Machine-learning estimates, not calculations

wurtzite AlN [P63mc], Ca on Al's site next to Cl on N's site by ML-HSE06 => binding energy (positive if they attract) (between neutral defects) 4.72 eV
alpha-quartz silicon(IV) oxide [P3_221, trigonal], Ga–I complex (Ga_{Si}–I_{O}) by ML-HSE06 => binding energy (positive if they attract) (Ga_Si(0) + I_O(+1) → Ga_Si–I_O(+1)) 2.56 eV
ZB gallium monoarsenide, Al–Cl complex (Al_{Ga}–Cl_{As}) by ML-predicted HSE06 => binding energy (positive if they attract) (Al_Ga(0) + Cl_As(+2) → Al_Ga–Cl_As(+2)) 0.16 eV
wurtzite BeO [P63mc], Ge on Be's site next to Si on O's site by ML-predicted HSE06 => binding energy (positive if they attract) (between neutral defects) 5.75 eV
elemental silicon-I, Ni–Si complex (Ni_{i}–Si_{i}) by ML-HSE06 => binding energy (positive if they attract) (Ni_i(0) + Si_i(+2) → Ni_i–Si_i(+2)) 0.45 eV
calcium difluoride [Fm-3m, cubic], Ge–vacancy complex (Ge_{Ca}–V_{F}) by ML-HSE06 => binding energy (positive if they attract) (Ge_Ca(-2) + v_F(0) → Ge_Ca–v_F(-2)) 1.78 eV
zinc-blende InP [F-43m], Si on In's site next to Ta on In's site by ML-estimated HSE06 => binding energy (positive if they attract) (Fermi level at the valence band's top) -0.54 eV
theta-Al2O3 [C2/m], Ga on O's site next to Ge on Al's site by ML-HSE06 => binding energy (positive if they attract) (Ga_O(0) + Ge_Al(+1) → Ga_O–Ge_Al(+1)) 0.97 eV